Q: What does ML-DFT (r2SCAN) give for a MoRu/a-Al₂O₃ gate stack, interfacial oxygen 2 nm⁻² (remark: a learned potential made the glass)?
A: The unrelaxed Wad is 2.16 J/m^2.

Task: estimate the ML-r2SCAN+rVV10 result for a (010) slab of MnK₂S₂ (Ibam) (from the bulk band edges).
Answer: E_vac − E_VBM 3.33 eV

Task: estimate the ML-DFT (r2SCAN) result for Sc3V7C8 (I4/m).
Answer: ΔHf -0.67 eV atom⁻¹

Task: estimate the ML-DFT (r2SCAN) result for a (100) slab of SnO₅S (P4₁22).
Answer: E_vac − E_VBM 8.58 eV

Q: What does ML-DFT (r2SCAN) give for SrPoO₃ (Pna2₁)?
A: The estimated band-gap energy is 2.90 eV.

Task: estimate the ML-r2SCAN with HSE06 band edges result for Sc₅Sn₃ on a 4H-SiC(0001) substrate (remark: this method failed a lab check).
Answer: Schottky barrier Φn 1.14 eV

Task: estimate the ML-hybrid DFT (HSE06) result for a-Sb₀.₂₁Te₀.₃₂Se₀.₄₇ (remark: a learned potential made the glass).
Answer: estimated Eg excluding tail states 1.32 eV

Task: estimate the ML-DFT (r2SCAN) result for Cu₅Th₂Pr₂Ge₁₀ (P4/mmm).
Answer: shear modulus 56 GPa

Q: What does ML-DFT (r2SCAN) give for RhAlO₃ (R3̄)?
A: The static relative permittivity is 11.2.

Q: What does ML-HSE06, on the structure from r2SCAN give for HfGe₂O₆ (C2/c)?
A: The high-frequency dielectric constant (HSE06) is 3.09.

Task: estimate the ML-DFT (r2SCAN) result for a largely disordered MgV/a-Al₂O₃ gate stack (remark: a learned potential made the glass; this method failed a lab check).
Answer: effective work function of the metal on the dielectric 3.32 eV

Task: estimate the ML-r2SCAN+U result for VCuBi₂O₇ (P1̄).
Answer: shear modulus 34.7 GPa

Task: estimate the ML-r2SCAN with HSE06's shift result for a-Si₀.₆₄K₀.₂₄B₀.₁₂O₁.₅₈ (remark: a learned potential made the glass; this method failed a lab check).
Answer: estimated optical gap E_opt from Tauc extrapolation 6.57 eV

Task: estimate the ML-hybrid DFT (HSE06) result for a (010) slab of Ti₈Sr₉Ba₃O₂₈ (P1̄) (from the bulk band edges).
Answer: E_vac − E_VBM 5.39 eV

Q: What does ML-DFT (r2SCAN) give for HfSbS4 (P-1)?
A: The estimated band-gap energy is 0.71 eV.

Q: What does ML-DFT (r2SCAN) give for La5CuSn3BIr (P42/nnm)?
A: The plasma energy is 2.36 eV.